Estimates from a network trained on simulations for real and hypothetical materials (not first-principles results):

[ML-r2SCAN] melt-quenched amorphous N₅₃Si₁₇Ti₃₀ (remark: a learned potential made the glass): gravimetric density = 3.8 g/cm3
[ML-r²SCAN+rVV10] amorphous Sn42Al38In20 oxide (remark: a learned potential made the glass): gravimetric density = 5.6 g/cm3
[ML-r²SCAN+rVV10] melt-quenched amorphous Si₀.₅₈Hf₀.₃₄Al₀.₀₈O₁.₉₆ (remark: a learned potential made the glass): gravimetric density = 4.5 g/cm3
[ML-r²SCAN+rVV10] melt-quenched amorphous In₀.₆₃Zn₀.₃₇O₁.₃₁₅ (remark: a learned potential made the glass): gravimetric density = 6.5 g/cm3
[ML-r²SCAN+rVV10] melt-quenched amorphous Hf₀.₇₇La₀.₁₆Ta₀.₀₇O₁.₉₅₅ (remark: a learned potential made the glass): gravimetric density = 8.8 g/cm3
[ML-r²SCAN+rVV10] melt-quenched amorphous Ga₅Sb₅₃Se₄₂ (remark: a learned potential made the glass): gravimetric density = 5.5 g/cm3
[ML-r²SCAN+rVV10] melt-quenched amorphous Ta₀.₄₅Si₀.₂₉Hf₀.₂₆O₂.₂₂₅ (remark: a learned potential made the glass): gravimetric density = 6.4 g/cm3
[ML-r²SCAN+rVV10] melt-quenched amorphous Hf₀.₆Ta₀.₂₃La₀.₁₅Al₀.₀₂O₂.₀₃ (remark: a learned potential made the glass): gravimetric density = 8.5 g/cm3
[ML-r2SCAN] a-Si₆Ta₂₀Ti₁₉W₅₅ (remark: a learned potential made the glass): gravimetric density = 14.8 g/cm3
[ML-r²SCAN+rVV10] melt-quenched amorphous Sn₀.₆₃B₀.₃₇OxNy (N/(N+O) = 0.29) (remark: a learned potential made the glass): gravimetric density = 5.3 g/cm3
[ML-r2SCAN] amorphous Co82B11N7 (remark: a learned potential made the glass): gravimetric density = 8.4 g/cm3
[ML-r²SCAN+rVV10] amorphous Fe61La24Sr15 oxide (remark: a learned potential made the glass): gravimetric density = 5.4 g/cm3
[ML-r²SCAN+rVV10] melt-quenched amorphous Hf₀.₆₄Ti₀.₂₇Sc₀.₀₉O₁.₉₅₅ (remark: a learned potential made the glass): gravimetric density = 7.7 g/cm3
[ML-r2SCAN] a-B₂₈Fe₅₉Ta₁₃ (remark: a learned potential made the glass): gravimetric density = 9.2 g/cm3
[ML-r²SCAN+rVV10] melt-quenched amorphous Ta₀.₈₉Nb₀.₀₅Bi₀.₀₆O₂.₄₄ (remark: a learned potential made the glass): gravimetric density = 7.4 g/cm3
[ML-r²SCAN+rVV10] melt-quenched amorphous Si₀.₆₈Mg₀.₂₄Y₀.₀₈O₁.₇₂ (remark: a learned potential made the glass): gravimetric density = 2.7 g/cm3
[ML-r²SCAN+rVV10] melt-quenched amorphous Hf₀.₇₂Ti₀.₂₈OxNy (N/(N+O) = 0.06) (remark: a learned potential made the glass): gravimetric density = 8.2 g/cm3
[ML-r²SCAN+rVV10] melt-quenched amorphous Ge₁₃S₂₅Sb₆₂ (remark: a learned potential made the glass): gravimetric density = 5.3 g/cm3
[ML-r²SCAN+rVV10] melt-quenched amorphous Hf₀.₇₆Si₀.₁₃Mg₀.₁₁O₁.₈₉ (remark: a learned potential made the glass): gravimetric density = 8.1 g/cm3
[ML-r²SCAN+rVV10] melt-quenched amorphous Nb₀.₅₂Sc₀.₄Ca₀.₀₈O₁.₉₈ (remark: a learned potential made the glass): gravimetric density = 4.3 g/cm3
[ML-r²SCAN+rVV10] melt-quenched amorphous As₁₁S₉Te₅₀Zr₃₀ (remark: a learned potential made the glass): gravimetric density = 5.4 g/cm3
[ML-r²SCAN+rVV10] melt-quenched amorphous Si₀.₈₇P₀.₁₃OxNy (N/(N+O) = 0.71) (remark: a learned potential made the glass): gravimetric density = 2.9 g/cm3
[ML-r²SCAN+rVV10] amorphous Sb15Ge14Se62Te9 (remark: a learned potential made the glass): gravimetric density = 4.7 g/cm3
[ML-r²SCAN+rVV10] melt-quenched amorphous Mg₀.₄Ge₀.₃₆Al₀.₂₄O₁.₄₈ (remark: a learned potential made the glass): gravimetric density = 3.8 g/cm3